A fitted model's guesses for possibly hypothetical materials.

crystal; symmetry; theory; remark; result
Cd2O16P3Se3; I-4, tetragonal; ML-HSE06; -; reflectance R (hν < E_g) 0.095
glassy Te0.74Ga0.16Si0.1; -; ML-r2SCAN+rVV10; a learned potential made the glass; average number of nearest neighbors per atom 2.7
Ni7S2Sb; I4/mmm, tetragonal; ML-r2SCAN; -; D_calc 7.91 g/cm^3
AlAs4Ba2GaSr; C2, monoclinic; ML-r2SCAN+rVV10; -; shear wave velocity 2.19 km s⁻¹